Surrogate-model predictions

Compound & Space group & Case & Method & Remark & Result \\
\hline
theta-alumina & - & (V_Al + B_Al) complex & ML-estimated hybrid DFT (HSE06) & shallow levels aren't counted & E(+/0) - E_VBM 0.7 eV \\
silicon & - & (Na_i + Ta_Si) complex & surrogate hybrid DFT (HSE06) & shallow levels aren't counted & E(2+/+) - E_VBM 0.68 eV \\
β-gallium oxide & - & (C_i + Ca_Ga) complex & surrogate hybrid DFT (HSE06) & shallow levels aren't counted & E(0/-) - E_VBM 3.64 eV \\
IGZO & P2/m, No. 10 & (Zr_Ga + Na_Zn) complex, an ordered alloy & ML-hybrid DFT (HSE06) & shallow levels aren't counted & E(+/0) - E_VBM 0.12 eV \\